Within ML-r²SCAN with HSE06 band edges, S at the P position in MgP₂ (P4₃2₁2) (remark: further charges may be stable) is found to have a (1+/0) CTL above the VBM of 1.39 eV.

V8Si3O16 (P-4m2) (at 300 K) was studied in ML-r²SCAN+U, where its isotopically pure lattice thermal conductivity equals 15.5 W/(m K).

Within ML-PBEsol, Pt₅Hf (Cmmm) is found to have an electron-phonon resistivity at 300 K of 15.9 μΩ-cm.

Within ML-r²SCAN, Fe₂AlC₃O₁₂ (C2) is found to have an electron effective mass m* of 31 mₑ.

Within ML-HSE06, NaN₂H₅ (Pnma) is found to have an ε_∞ of 2.35.

Within ML-r²SCAN, a dilute Mg solute in Bi (P63/mmc) is found to have an enthalpy of dissolution of the solute from its elemental form of 0.19 eV.

Within ML-r²SCAN, Tl3IrF6 (Immm) is found to have an estimated E_g of 1.92 eV.

Within an ML model of a learned potential, non-crystalline Si₀.₇Al₀.₁₇La₀.₁₃O₁.₆₁₁N₀.₁₅₉ is found to have a mass density (ρ) of 2.98 g/cm³.

Within ML-r²SCAN+U+rVV10, UVGa2I12 (Pm) is found to have a formation energy of -0.69 eV atom⁻¹.

Within an ML model of a dielectric-dependent hybrid + spin-orbit coupling, the PbHfO₃–KNbO₃ heterointerface on a (001) BiInO₃ substrate (remark: this method failed a lab check) is found to have a barrier height for electrons going from PbHfO₃ to KNbO₃ of -1.30 eV.

the a-HfO₂/crystalline Nb₃W interface was studied in ML-r²SCAN (remark: a learned potential made the glass), where its unrelaxed work of adhesion equals 3.08 J/m2.

InSbI₄ (P2₁/m) was studied in ML-HSE06, where its estimated E_g equals 1.99 eV.

Pb₂Cu₄Li₇NaSb₂ (P4̄2m) was studied in ML-r²SCAN, where its formation energy equals -0.31 eV atom⁻¹.

the In₀.₂₅Al₀.₇₅N–Cd₀.₁₈₇₅Zn₀.₈₁₂₅O heterointerface on a (101̄0) ZnO substrate was studied in ML-HSE06 + spin-orbit coupling (remark: this method failed a lab check), where its barrier height for electrons going from In₀.₂₅Al₀.₇₅N to Cd₀.₁₈₇₅Zn₀.₈₁₂₅O equals -0.82 eV.

Within ML-PBEsol, Tc₂Cu₂CaSi (Cmmm) is found to have a G-modulus of 60 GPa.

BaLa2Br3Cl5 (P1) was studied in ML-HSE06, where its estimated E_g equals 5.28 eV.